PbTiₓGe₁₋ₓO₃ (x = 0.25)/CaSnO₃ heterostructure, (001) orientation, at the in-plane lattice constant of Ba₀.₅Sr₀.₅HfO₃ | an ML model of a dielectric-dependent hybrid + SOC (remark: this method failed a lab check) | conduction band lineup (second layer measured from the first layer) 0.49 eV